Y4Al6ZnGa8 in Cmm2 | ML-DFT-r2SCAN | B/G ratio: 1.97
NaCr5Se8 in C2/m | ML-DFT-r2SCAN | B/G ratio: 1.82
Ni2Rh3Pt4 in C2/m | ML-DFT-r2SCAN | B/G ratio: 2.26
HfCu4SnMoPb3 in P4/nmm | ML-r²SCAN+rVV10 | B/G ratio: 2.71
Ca6IrCu in C2/m | ML-r²SCAN+rVV10 | B/G ratio: 1.83
Zr12Sc3Zn9In7Bi3 in I-42m | ML-DFT-r2SCAN | B/G ratio: 1.83
Al7Tc2Sn6Pd3 in P3m1 | ML-DFT-r2SCAN | B/G ratio: 2.15
NbAuSi in P-3 | ML-DFT-r2SCAN | B/G ratio: 2.83
Zr3(PO4)4(O2)2 in P4 | ML-DFT-r2SCAN | B/G ratio: 2.04
SrRhCuAg2 in I-4m2 | ML-DFT-r2SCAN | B/G ratio: 3.17
LaNiSn in P-3m1 | ML-DFT-r2SCAN | B/G ratio: 2.58
RbGd(SeO4)2 in P-1 | ML-DFT-r2SCAN | B/G ratio: 1.69